# Neural-network predictions for real and hypothetical materials

Crystal & Method & Remark & n at 633 nm \\
\hline
amorphous Zn79H21 at 2.066 g/cm³ & ML-r²SCAN with HSE06's shift & a learned potential made the glass; this method failed a lab check & 2.86 \\
amorphous Si₀.₆₉Sn₀.₃₁O₂ & ML-r²SCAN with HSE06's shift & a learned potential made the glass; this method failed a lab check & 1.622 \\
amorphous Nb58Ga24Pb11Si7 oxide & ML-r²SCAN with HSE06's shift & a learned potential made the glass; this method failed a lab check & 2.045 \\
amorphous Zr₀.₅₁Hf₀.₃₈Si₀.₁₁O₂ & ML-r²SCAN with HSE06's shift & a learned potential made the glass; this method failed a lab check & 2.087 \\